compound  symmetry  case  method  remark  result
Lu3Pd on amorphous SiO2  -  -  ML-r²SCAN  a learned potential made the glass  unrelaxed work of separation 3.17 J/m^2
GaP(110)/ZrOS(110)  -  -  ML-r2SCAN+rVV10 with HSE06 band edges  -  valence band offset (GaP relative to ZrOS) 1.61 eV
amorphous Ba0.5Nb0.5O1.27N0.32 on Ge7Sn  -  -  ML-r2SCAN with hybrid band edges  a learned potential made the glass; this method failed a lab check  conduction-edge offset (barrier for electrons) 2.30 eV
Na2 Si2 Zn1  P4/mmm  -  ML-HSE  -  predicted band-gap energy 0.00 eV
Ca1 In1 N1  P63mc  -  ML-r2SCAN+rVV10  -  conduction-band effective mass 0.36 m_e
C13H14Cl2MnN2  Imm2  -  ML-r2SCAN+rVV10  without LO-TO splitting  highest phonon wavenumber at q = 0 (without LO–TO splitting) 3323 cm-1
K2PO4  P21/c  -  ML-r2SCANh  without LO-TO splitting  highest phonon wavenumber at q = 0 (without LO–TO splitting) 1181 cm-1
Ra4SbPO  I4mm  -  ML-r2SCAN and r2SCAN+rVV10  -  total (electronic + ionic) dielectric constant 28.3
CsNd3Te4  P63/mmc  -  ML-r2SCAN+rVV10  -  shear modulus 20.2 GPa
iridium  Fm-3m  dilute-limit V incorporation  ML-r²SCAN  -  solution enthalpy referenced to the pure solute element -2.01 eV
Hf2 Ir1 Nb1  P4/mmm  (1 0 1) slab  ML-RPBE  -  RPBE adsorption energy of O -2.73 eV
Fe1 Ge12 Mo1 Nb2 Sc2  P6/mmm  (10-10) slab  ML-r²SCAN  -  surface energy σ 1.14 J/m^2